Estimates, from a fitted model

For each compound: ML-estimated average volume per atom [Å³/atom]; ML-estimated ΔH_f [eV atom⁻¹]
LaCoPt: 18.94, -0.67
Gd2Pd (#62): 25.9, -0.62
ordered K0.5Li0.5F: 13.68, -3.1
BaAuYF: 25.1, -2.0
Sc3AlO6: 10.99, -3.8
Li2La5H5O12 (#2): 11.71, -2.7
CsYb5Te8 (#12): 33.9, -1.5
ZnH2Cl2O (#62): 16.28, -1.2
VPd (#123): 14.03, -0.20
NbCuGe2: 15.32, -0.33
SmRhS3: 18.50, -1.4
CoZn7Ir3: 14.23, -0.25
Na3NiH6: 10.85, -0.21
P4Ir3Se16: 24.1, -0.26
FeAl6H6SN3O2 (#2): 11.66, -1.3
Be2B2CO7: 9.59, -2.5